{"formula": "amorphous Al58Si32P10 oxide", "xc": "ML-r2SCAN with HSE06's shift", "remark": "a learned potential made the glass; this method failed a lab check", "predicted optical band gap Eg from the Tauc plot [eV]": 6.3}
{"formula": "amorphous Bi₂O₃-Al₂O₃-GeO₂ (26.2 mol% Al₂O₃ and 5.8 mol% GeO₂, balance Bi₂O₃)", "xc": "ML-r2SCAN with HSE06's shift", "remark": "a learned potential made the glass; this method failed a lab check", "predicted optical band gap Eg from the Tauc plot [eV]": 3.3}